{"compound": "Bi(0001) on TaN-ended Ta2N(−12−11) (ε-Fe2N type)", "method": "ML-r2SCAN+rVV10", "remark": "this method failed a lab check", "Young's contact angle [deg]": 0}
{"compound": "CoPdPt2O6", "space_group": "Cmmm", "method": "ML-r2SCAN+U", "C13 [GPa]": 129}
{"compound": "InRhNbSc", "space_group": "No. 216", "method": "ML-DFT-r2SCAN", "E_form (SOC) [eV atom⁻¹]": -0.44}
{"compound": "Os3Zn3Pa3O17", "space_group": "No. 166", "method": "ML-DFT-r2SCAN", "characteristic Debye temperature Θ [K]": 423}